Calculated results with some random noise added

Q: What does approximate HSE06 give for Na on Mg's site next to a vacancy of Mg in rock-salt MgO?
A: The binding energy associated with Na_Mg(-1) + v_Mg(0) → Na_Mg–v_Mg(-1) is 0.64 eV.

Task: estimate the approximate HSE06 result for the nearest-neighbour pair of B on the Si sublattice and Na at an interstitial site in α-quartz SiO2 (space group P3221) (remark: the host may rearrange around B_Si–Na_i(-2); some electrons of B_Si–Na_i(-2) may be the host's own; the host may rearrange around Na_i(-1)).
Answer: association energy for B_Si(-1) + Na_i(-1) → B_Si–Na_i(-2) -0.32 eV